# A fitted model's guesses for possibly hypothetical materials (not first-principles results)

compound; space group; functional; result
Bi₂CClF; #156; ML-r2SCAN+rVV10 shifted to the HSE06 gap; birefringence at 589 nm 0.5
Rb₂SrMo₂O₈; #166; ML-r2SCAN shifted to the HSE06 gap; efficiency of an ideal solar cell 0.5 μm thick by direct absorption 0 %
YGaAlGe; #63; ML-r²SCAN; predicted band gap with spin-orbit coupling 0.0 eV
LiCu₂GaZr₂O₈; #25; ML-r2SCAN+U; lead of parallel spins over the best other order -19 meV per magnetic atom
LiSnTe₂; #166; ML-r²SCAN; reflectance (650 nm) 37 %
In3TeSe2S; Cm; ML-r2SCAN+rVV10 and r2SCAN; size of hydrostatic d 5.6 pC/N
CsKWS4; P21/m; ML-r2SCAN+rVV10 shifted to the HSE06 gap; Abbe number 8
Np5AsSe4; Immm; ML-r2SCAN+rVV10; cohesive energy 5.5 eV/atom